* amorphous Zr59Ge20Sn12Si9 oxide: ML-r²SCAN+rVV10 (remark: a learned potential made the glass) E 114 GPa